According to ML-r²SCAN with hybrid band edges, a-Al$_{0.9}$P$_{0.1}$O$_{1.6}$ on top of MoSe$_2$ monolayer (remark: a learned potential made the glass; this method failed a lab check) has an electron barrier of 1.8 eV.
According to ML-r²SCAN with hybrid band edges, a-La$_{0.8}$Ca$_{0.2}$O$_{1.4}$ on top of GaN (remark: a learned potential made the glass; this method failed a lab check) has an electron barrier of 1.6 eV.